ML-r2SCAN+rVV10 with HSE06 band edges gives In(101) in contact with YAlO3(001) a Schottky barrier height for electrons of 3.2 eV.

ML-DFT (r2SCAN) gives a neutral missing Co atom in tetragonal MnLa12Co3 in P4/mmm (Co-rich conditions) a ΔEf of 0.3 eV.

ML-DFT (r2SCAN) predicts that orthorhombic K2EuBr5 in Pnma has a shear modulus of 9 GPa.

ML-DFT (PBEsol) gives a (111)-oriented cubic VRu3 surface in Pm-3m a vacuum work function of 4.9 eV.

ML-DFT (r2SCAN) predicts that orthorhombic Li2ZrPb3C6O21 in Amm2 has an ε(0) of 15.

ML-HSE06+SOC gives the In0.4375Al0.375Ga0.1875As–GaAs0.4375P0.1875Sb0.375 heterointerface on InP(001) (remark: this method failed a lab check) a conduction band step from In0.4375Al0.375Ga0.1875As to GaAs0.4375P0.1875Sb0.375 of 0.1 eV.

an ML model of a learned potential predicts that amorphous Si-Al-Ti-O-N (cation ratio Si:Al:Ti = 53:41:6, N/(N+O) = 0.28) has a ρ of 2.8 g/cm³.

ML-hybrid DFT (HSE06) gives the (11-20) surface of CdHgO2 in R-3m (from the bulk band edges) a valence band maximum below the vacuum level of 6.0 eV.

ML-hybrid DFT (HSE06) predicts that cubic IrC in F-43m has a formation enthalpy of 0.3 eV atom⁻¹.

ML-DFT (r2SCAN) gives a (001)-oriented orthorhombic Ca3NiGa2 surface in Pnma a specific surface energy of 0.7 J/m².

ML-r2SCAN with HSE06 band edges gives a RuSb/Si(100) Schottky contact, with Sn segregated at the interface (remark: this method failed a lab check) a Schottky barrier height for electrons of 0.5 eV.

ML-DFT (r2SCAN) gives tetragonal VFeRh2 in P4/mmm a bare plasma frequency ωpl of 5.0 eV.

ML-r2SCAN+rVV10 with HSE06 band edges gives 1L PtS2 contacted by AuIn2(111) (remark: this method failed a lab check) a Schottky barrier height for electrons of 0.8 eV.

ML-r2SCAN+rVV10 predicts that the Ru5Si3(110) [Pbam]/C(110) [Fd-3m] interface (remark: this method failed a lab check) has an interfacial work of separation of 4.9 J/m².

ML-r2SCAN+rVV10 predicts that MgGa2SiAs4 in P-42m has an electron effective mass m* of 0.14 m_e.

ML-DFT (r2SCAN) gives monoclinic La5Hf2O12 in C2/m a bare plasma frequency ωpl of 0.7 eV.